{"formula": "monoclinic V2FeCoIr2Ga2", "sg": "P21, monoclinic", "xc": "ML-DFT (r2SCAN)", "Drude plasma frequency [eV]": 2.13}
{"formula": "MgCuNi2B", "sg": "P4/mmm", "xc": "ML-DFT (r2SCAN)", "Drude plasma frequency [eV]": 4.44}